Crystal, Space group, Theory, Interband ε2 (1.25 eV)
Al3PtNi2, P4/mmm, ML-DFT-r2SCAN, 4.92
Th8C3N2, C2/m, ML-DFT-r2SCAN, 24.5
Be2Pd, P-62m, ML-DFT-r2SCAN, 24.3
Ga4AuSr2Ge3, P-4m2, ML-DFT-r2SCAN, 28.3
Pt8Ag5Ni9Ti17, Fm-3m, ML-DFT-r2SCAN, 33.6
HfMg5ZnCo2Ni, I4mm, ML-DFT-r2SCAN, 32.6
Au12Fe6La7, Pnma, ML-DFT-r2SCAN, 31.6
Ir4Sc5Si, P4/mmm, ML-DFT-r2SCAN, 43.7
Ni4Co2TmGe6, P6/mmm, ML-DFT-r2SCAN, 26.4
Mo6YS8, R-3, ML-DFT-r2SCAN, 2.58
Sc3PdO, Cmcm, ML-DFT-r2SCAN, 24.1
Ba3Zr7In2, R-3m, ML-DFT-r2SCAN, 31.9
Al2Rh2Dy, I4/mmm, ML-DFT-r2SCAN, 27.2
Mn23ZrB9, P4/mmm, ML-DFT-r2SCAN, 36.0
Sr3Sb11O21, P-4m2, ML-DFT-r2SCAN, 0.537
Pt2La2Te, Immm, ML-DFT-r2SCAN, 14.7